Calculated results with some random noise added

With approximate DFT-HSE06, we obtain for Zr on Sc's site next to a vacancy of Sc in cubic Sc2O3 (Ia-3) (remark: the host may rearrange around Zr_Sc–v_Sc(+1)) a (+/2-) transition level above the valence band of 1.79 eV.
Calculations on C on O's site next to La on Zr's site in monoclinic ZrO2 (P21/c) with approximate DFT-HSE06 (remark: the host may rearrange around C_O–La_Zr(+5); C_O–La_Zr(+5) may not be converged) yield a (5+/3+) transition level above the valence band of 2.61 eV.
With approximate DFT-HSE06, we obtain for Hf on Al's site next to Mg on Al's site in α-Al2O3 (R-3c) a (+/0) donor level above the valence band of 0.54 eV.
Calculations on carbon substituting for nitrogen complexed with the boron vacancy in boron nitride (BN) (F-43m, No. 216) with approximate DFT-HSE06 (remark: C_N–v_B(-3) may not be converged; C_N–v_B can rearrange into a lower defect) yield a (2-/3-) triple acceptor level above the valence band of 4.47 eV.
Calculations on a sulfur-vacancy complex in carbon (C) (Fd-3m, No. 227) with approximate DFT-HSE06 yield a (0/-) acceptor level above the valence band of 3.19 eV.
Calculations on carbon substituting for gallium complexed with sulfur substituting for nitrogen in alpha-gallium nitride with approximate DFT-HSE06 yield a (2+/+) double donor level above the valence band of 2.3 eV.
With approximate DFT-HSE06, we obtain for Al on Si's site next to Si on N's site in β-Si3N4 (P63/m) a (0/2-) transition level above the valence band of 3.64 eV.
Calculations on In on Ga's site next to Si on As's site in zinc-blende GaAs (F-43m) with approximate DFT-HSE06 (remark: In_Ga–Si_As(0) may not be converged) yield a (0/-) acceptor level above the valence band of -0.08 eV.